Sn3Te6As4O28 (P2221) was studied in ML-GW (G0W0@r2SCAN), where its bandgap calculated with spin–orbit coupling (SOC) equals 4.6 eV. Au4Fe8Hf3Sc21 (P3m1) was studied in ML-DFT (r2SCAN), where its bandgap calculated with spin–orbit coupling (SOC) equals 0.0 eV. NO3PaSr2 (Immm) was studied in ML-hybrid DFT (HSE06), where its bandgap calculated with spin–orbit coupling (SOC) equals 3.1 eV. Rb2Hg(IrO3)2 (C2/m) was studied in ML-hybrid DFT (HSE06), where its bandgap calculated with spin–orbit coupling (SOC) equals 1.1 eV. Cl4H2MnSr2 (C2) was studied in ML-DFT (r2SCAN), where its bandgap calculated with spin–orbit coupling (SOC) equals 3.7 eV. BaRb2S4Sn (I222) was studied in ML-DFT (r2SCAN), where its bandgap calculated with spin–orbit coupling (SOC) equals 3.0 eV. Within ML-DFT (r2SCAN), O6PtRuSr (P312) is found to have a bandgap calculated with spin–orbit coupling (SOC) of 0.0 eV. Zr2Cd2InSn2Pd3 (P3m1) was studied in ML-hybrid DFT (HSE06), where its bandgap calculated with spin–orbit coupling (SOC) equals 0.0 eV.